Estimated by a model fitted to DFT

surrogate r2SCAN+rVV10 gives a film of Pb(001) on TiO2(101) (anatase structure) (remark: this method failed a lab check: a work of adhesion's change between two substrates) an ideal work of separation of 0.4 J m⁻². surrogate r2SCAN+rVV10 predicts that the Pd2Si(11-21) [P-62m]/Ta2N(11-2-1) [P-31m] interface has an ideal work of separation of 3.6 J m⁻². surrogate r2SCAN+rVV10 predicts that the Cu3Sn(001) [Pmmn]/Pt2Si(112) [I4/mmm] interface has an ideal work of separation of 2.6 J m⁻². surrogate r2SCAN+rVV10 predicts that the Fe3Al2Si4(001) [Cmcm]/Fe(100) [Im-3m] interface has an ideal work of separation of 4.4 J m⁻².